Surrogate-model predictions for real and hypothetical materials (not calculations):

compound  space group  case  theory  remark  result
GaP/GaAsSb (Sb content 68.75%) interface, coherently strained to (001)-oriented GaSb  -  -  ML-HSE06 + spin-orbit coupling  this method failed a lab check  CBO (second layer − the first layer) 0.29 eV
cubic ScN(100)/cubic BeS(110)  -  -  ML-r2SCAN+rVV10 with HSE06 band edges  -  VBO (film − the substrate) 1.38 eV
Ba<sub>5</sub>Hf<sub>4</sub>S<sub>13</sub>  I4/mmm  -  ML-r2SCAN and r2SCAN+rVV10  -  static dielectric constant κ 52.3
Si<sub>0.53</sub>B<sub>0.41</sub>Ti<sub>0.06</sub>O<sub>1.795</sub> glass  -  -  ML-r²SCAN  a learned potential made the glass  static dielectric constant 3.92
ordered Hf<sub>0.25</sub>Ti<sub>0.75</sub>O<sub>2</sub>  P-1  Nb replacing Ti, at the defect's most favorable μ limit  ML-r2SCAN with HSE06 band edges  further charges may be stable  defect formation energy E^f for a mid-gap Fermi level -0.56 eV
La<sub>0.55</sub>Si<sub>0.3</sub>Hf<sub>0.08</sub>Zr<sub>0.07</sub>O<sub>x</sub>N<sub>y</sub> glass (N/(N+O) = 0.32)  -  -  ML-r2SCAN+rVV10  a learned potential made the glass  formation energy per atom -2.88 eV per atom
InGaP (In content 56.25%)/GaAs interface, coherently strained to (001)-oriented AlAs  -  -  ML-HSE06 + spin-orbit coupling  this method failed a lab check  CBO (second layer − the first layer) -0.12 eV
In<sub>0.3125</sub>Al<sub>0.4375</sub>Ga<sub>0.25</sub>N/ZnO interface, coherently strained to (0001)-oriented AlN  -  -  ML-HSE06 + spin-orbit coupling  this method failed a lab check  CBO (second layer − the first layer) 0.05 eV